Approximate values from a learned model (not calculations).

ML-HSE06 gives BaLiAlGe9P14 in P2_1/c a formation energy of -0.2 eV per atom.

ML-r2SCAN gives Lu3CuO5 in P-6m2 a formation energy of -3.2 eV per atom.

ML-r2SCAN+rVV10 gives CsGdMnS3 in Cmcm a formation energy of -1.8 eV per atom.

ML-r2SCAN gives Na2ScH5 in C2/m a formation energy of -0.4 eV per atom.

ML-r2SCAN predicts that ScHf7Ir8 in I4/mmm has a formation energy of -1.0 eV per atom.

ML-r2SCAN+rVV10 gives Cs3TlCl6 in P2_1/c a formation energy of -1.9 eV per atom.

ML-r2SCAN gives Mg6MnRh5 in Cmmm a formation energy of -0.4 eV per atom.

ML-r2SCAN predicts that Ge2AsTe6 in C2/c has a formation energy of 0.0 eV per atom.